Machine-learning estimates, not calculations

Formula & Space group & System & Method & Binding energy (isolated defects minus complex) for Fermi energy at mid-gap [eV] \\
\hline
cubic CaF$_{2}$ & No. 225 & substitutional Be impurity at the Ca site neighboring a substitutional Cl impurity at the F site & estimated HSE06 & 1.34 \\